# Estimates from a network trained on simulations for possibly hypothetical materials (not calculations)

Formula & Symmetry & System & Functional & Work function Φ [eV] \\
\hline
Cu4PtY & F-43m & (210) surface plane & ML-DFT-PBEsol & 4.03 \\